# Learned estimates of DFT results for materials that may not exist (not first-principles results)

compound  space group  method  result
KO7P2Y  C2/c  ML-r2SCAN  shear elastic modulus 28.3 GPa
Os3Re (30-31)  P63/mmc  ML-r2SCAN  work function 5.00 eV